Estimates only: a machine-learned model predicted what each named method would give, and no value below is a calculation or measurement. Some random noise has been added.

Evaluating the bulk-to-interface segregation energy for Ga occupying one Si site at the Si(110) face beneath a layer of Nb₃Ga₂ (remark: an idealized interface) with estimated r2SCAN gives -0.8 eV.
At the estimated r2SCAN level, the segregation energy per atom (most stable interface position minus a position inside the semiconductor) for the Mn interstitial at the LaGa₂/Ge(001) interface (remark: an idealized interface) is -1.9 eV.
Note on the W₂B/Ge(110) interface with a single As atom replacing Ge (remark: an idealized interface): bulk-to-interface segregation energy with estimated r2SCAN is about -1.3 eV.
Our estimated r2SCAN estimate of the minimum segregation energy (interface minus semiconductor interior, at the most favourable site) for an interstitial Mo atom at an interface site in the AgZn (relaxed from COD 9008800)/Si(111) stack (remark: an idealized interface) is -1.3 eV.
Within estimated r2SCAN, the interfacial segregation energy for the Cu interstitial at the interface between Zn and Si(001) (remark: an idealized interface) comes to -1.5 eV.
